Output of a DFT surrogate for real and hypothetical materials (not simulated directly)

CuSi on amorphous Al2O3 with 7 O/nm² between them by ML-r²SCAN (remark: a learned potential made the glass; this method failed a lab check) -> effective work function 4.68 eV
crystalline Nb3IrN4/SiO2 interface by ML-r²SCAN (remark: a learned potential made the glass; this method failed a lab check) -> effective work function 4.50 eV
crystalline W3TaN4/HfSiO4 interface by ML-r²SCAN (remark: a learned potential made the glass; this method failed a lab check) -> effective work function 5.13 eV
Hf3W/ZrO2 interface by ML-r²SCAN (remark: a learned potential made the glass; this method failed a lab check) -> effective work function 3.69 eV